Machine-learning estimates, not calculations

crystal & functional & remark & result \\
\hline
P$\bar{4}$m2 AlInP$_{2}$(001) [zincblende (100)] on top of Pnma CaZrO$_{3}$(010) & ML-predicted r²SCAN+rVV10 & - & ideal work of separation (W$_{sep}$) 1.3 J m⁻² \\
Rh(001)/MoO$_{2}$(010) & ML-predicted r²SCAN+rVV10 & this method has passed no lab check, and failed one on pairs that react & separation work 2.3 J m⁻² \\